These calculated values have been blurred a little, so none is exact

We ran approximate HSE06 on a complex of substitutional As on the Si sublattice and C at a Si site in silicon and found that its binding energy of the 0 complex is -0.06 eV. We ran approximate HSE06 on a single As atom replacing N and one P atom in place of a host N atom side by side in wurtzite GaN (P63mc) and found that its binding energy of the neutral pair is 0.11 eV. We ran approximate HSE06 on Al on Si's site next to Zr on Si's site in alpha-quartz SiO2 (P3221) and found that its binding energy for Al_Si(-1) + Zr_Si(0) → Al_Si–Zr_Si(-1) is 0.18 eV. We ran approximate HSE06 on a nearest-neighbor pair of a vacancy on the Si site and Ge on the Si site in 4H-SiC (remark: Ge_Si–v_Si can rearrange into a lower defect; v_Si can rearrange into a lower defect) and found that its binding energy (positive if they attract) (Ge_Si(0) + v_Si(-1) → Ge_Si–v_Si(-1)) is 0.17 eV.